Calculated results with some random noise added

{"formula": "monoclinic HfO2", "sg": "P21/c", "case": "C on O's site next to Lu on Hf's site", "xc": "approximate HSE06", "(3+/2+) defect level below the bottom of the conduction band [eV]": 2.61}
{"formula": "CaF2", "sg": "Fm-3m", "case": "La on Ca's site", "xc": "approximate HSE06", "remark": "the host may rearrange around La_Ca(-1)", "(0/-) defect level below the bottom of the conduction band [eV]": 0.6}
{"formula": "magnesium oxide (MgO)", "case": "nitrogen–hydrogen complex (N_O–H_i)", "xc": "approximate HSE06", "remark": "N_O–H_i(+4) may not be converged", "(4+/+) defect level below the bottom of the conduction band [eV]": 6.11}
{"formula": "alpha-alumina", "case": "hafnium–nitrogen complex (Hf_Al–N_O)", "xc": "approximate HSE06", "remark": "Hf_Al–N_O(+4) may not be converged", "(4+/2+) defect level below the bottom of the conduction band [eV]": 7.79}
{"formula": "hexagonal La2O3", "sg": "P-3m1", "case": "Sr on La's site next to a vacancy of O", "xc": "approximate HSE06", "(0/-) defect level below the bottom of the conduction band [eV]": 0.79}
{"formula": "silicon (Si)", "case": "gold–phosphorus complex (Au_Si–P_Si)", "xc": "approximate HSE06", "(+/0) defect level below the bottom of the conduction band [eV]": 0.63}
{"formula": "HfSiO4", "sg": "I41/amd", "case": "P on Si's site next to interstitial H", "xc": "approximate HSE06", "remark": "some electrons of P_Si–H_i(-4) may be the host's own", "(2-/4-) defect level below the bottom of the conduction band [eV]": 0.9}
{"formula": "HfZrO4", "sg": "Pc", "case": "Ta on Hf's site next to interstitial H, an ordered alloy", "xc": "approximate HSE06", "(2+/0) defect level below the bottom of the conduction band [eV]": 1.5}